None of the values below was calculated or measured; each is a machine-learned estimate of what the named method would yield. Some random noise has been added.

For reference, the estimated r2SCAN work of separation after relaxation for the interface between Ru (0001) and LiF (001) containing an amount of boron equivalent to 1/4 ML (remark: not checked against measurements) is about 0.4 J m-2.
The predicted relaxed separation work (lower of the values for leaving the impurity on the film or on the substrate) for Sb (0001) in contact with corundum-type Al2O3 (0001) across an interface containing 1.44 ML of fluorine (remark: not checked against measurements), using estimated r2SCAN, is 1.03 J m-2.
The relaxed interfacial work of separation obtained with estimated r2SCAN for TiN (001) on WB (112) with silicon at a coverage of 0.22 ML trapped beneath the film (remark: not checked against measurements) is 0.6 J m-2.
For In (101) in contact with baddeleyite-type ZrO2 (111) across an interface containing nitrogen at a dose of 1.1e15 cm^-2 (remark: not checked against measurements), the relaxed work of separation (cost per unit area of detaching the film, with the impurity on the more favourable face) at the estimated r2SCAN level of theory is 0.1 J m-2.
The estimated r2SCAN prediction for the relaxed work of adhesion of Sn (100) deposited over 1.1e15 atoms/cm² of nitrogen on ZnAl2O4 (001) (remark: not checked against measurements) is 0.09 J m-2.
Here the relaxed work of separation (cost per unit area of detaching the film, with the impurity on the more favourable face) for Sn (100) on Ta-ended TaB2 (0001) with 9.1 oxygen atoms per square nanometre between them (remark: not checked against measurements) is given by estimated r2SCAN as 0.15 J m-2.
Next is Nb (110) on Ti-ended Ti2AlN (0001) with a sheet density of 2.6e14 carbon atoms per cm² between them (remark: this method has passed no lab check, and failed one on pairs that react), where estimated r2SCAN+rVV10 puts the relaxed work of adhesion at about 5.1 J m-2.
